Estimated by a model fitted to DFT

estimated r2SCAN+rVV10 run on PtSe2 (0001)/K2Te (111) interface (remark: this method failed a lab check: work of separation) finished: work of separation = 0.27 J/m2
estimated r2SCAN+rVV10 run on Sr (111) bonded to TiB (101) (FeB structure) (remark: this method has passed no lab check, and failed one on pairs that react) finished: work of separation = 2.01 J/m2